Surrogate-model predictions

wurtzite AlN, one Ta atom in place of a host Al atom paired with a single Ga atom replacing N at nearest-neighbour distance by ML-estimated HSE06 → binding energy for all-neutral constituents 3.62 eV
rutile SnO2, Ca atom occupying a Sn site next to Nb substituting for Sn by ML-estimated HSE06 → association energy for Ca_Sn(-1) + Nb_Sn(+1) → Ca_Sn–Nb_Sn(0) 1.06 eV
β-Ga2O3, substitutional La on the Ga sublattice next to Mg in place of one Ga atom by ML-HSE06 → charge-neutral pair binding energy 0.38 eV
α-Al2O3, K_Al substitution next to a C interstitial by ML-HSE06 → energy released by the reaction K_Al(-2) + C_i(+4) → K_Al–C_i(+2) 4.57 eV
monoclinic ZrO2, Al on Zr's site next to B on Zr's site by ML-predicted HSE06 → equilibrium binding energy at the host's own trapped hole's level 1.28 eV
zinc-blende GaAs in F-43m, C_As-Lu_Ga complex by surrogate HSE06 → neutral complex dissociation energy 0.25 eV
monoclinic HfO2, Ca-on-Hf substitution and C on the Hf sublattice side by side by ML-estimated HSE06 → binding energy associated with C_Hf(-2) + Ca_Hf(-2) → C_Hf–Ca_Hf(-4) -0.17 eV
sinoite (Si2N2O), nearest-neighbor pair of Sr on the Si site and a P_Si substitution by ML-HSE06 → energy lowering upon pairing, P_Si(-1) + Sr_Si(-2) → P_Si–Sr_Si(-3) -0.23 eV
diamond cubic Si in Fd-3m, one Sn atom in place of a host Si atom adjacent to the Ta-on-Si substitution by surrogate HSE06 → binding energy (positive if they attract) (Sn_Si(0) + Ta_Si(0) → Sn_Si–Ta_Si(0)) 0.08 eV
wurtzite GaN in P63mc, Ge_Ga-Cr_i pair by ML-predicted HSE06 → reaction energy gain for Ge_Ga(+1) + Cr_i(+1) → Ge_Ga–Cr_i(+2) -0.46 eV
zinc-blende BN, first-neighbour pair formed by Ga on the B sublattice and interstitial F by estimated HSE06 → binding energy (positive if they attract) (between neutral defects) 0.46 eV
litharge-type SnO, complex of Mn at an interstitial site and the P-on-Sn substitution at nearest-neighbour separation by ML-predicted HSE06 → pair binding energy at total charge +2 1.35 eV
InGaZnO4 in P2/m, iron interstitial beside fluorine substituting for oxygen, an ordered alloy by estimated HSE06 → complex binding energy with E_F at mid-gap -0.45 eV
4H-SiC, nearest-neighbor pair of a carbon interstitial and a Re_Si substitution by ML-estimated HSE06 → binding energy (positive if they attract) (Re_Si(0) + C_i(0) → Re_Si–C_i(0)) 2.49 eV
diamond-cubic Ge in Fd-3m, 1NN complex of one O atom in an interstitial position with one Cr atom in an interstitial position by ML-HSE06 → energy released by the reaction Cr_i(0) + O_i(0) → Cr_i–O_i(0) 0.57 eV
cuprite (Cu2O), single Fe interstitial as a nearest neighbour of a single Cu vacancy by ML-HSE06 → charge-conserving binding energy for v_Cu(-1) + Fe_i(+1) → v_Cu–Fe_i(0) 1.89 eV
wurtzite ZnO in P63mc, Li_Zn-Cu_i pair by ML-HSE06 → energy lowering upon pairing, Li_Zn(-1) + Cu_i(+1) → Li_Zn–Cu_i(0) 1.06 eV
diamond, N_C-Cu_i pair by estimated HSE06 → complex binding energy for total charge +1 1.45 eV
zinc-blende GaP in F-43m, single C atom replacing P and one Co atom in an interstitial position on neighbouring sites by estimated HSE06 → complex binding energy with E_F at the valence band's top 0.68 eV
hexagonal La2O3, Na_La-Cu_i pair by ML-estimated HSE06 → binding energy with pair and constituents neutral 5.85 eV
CaF2 in Fm-3m, O on the F sublattice adjacent to As on the F sublattice by ML-predicted HSE06 → stabilization energy of the pair in As_F(-2) + O_F(-1) → As_F–O_F(-3) -0.46 eV
β-Si3N4 in P63/m, nearest-neighbor pair of a V_Si vacancy and barium substituting for silicon by surrogate HSE06 → binding energy (attraction positive) for Ba_Si(-1) + v_Si(-2) → Ba_Si–v_Si(-3) 1.92 eV
CuAu-type InGaAs2, substitutional Sb on the In sublattice paired with a vacant Ga site, an ordered alloy by surrogate HSE06 → energy lowering upon pairing, Sb_In(+2) + v_Ga(-3) → Sb_In–v_Ga(-1) 1.56 eV
anatase TiO2, first-neighbour pair formed by one Re atom in place of a host Ti atom and an extra H atom between lattice sites by estimated HSE06 → binding energy (positive if they attract) (between neutral defects) 0.03 eV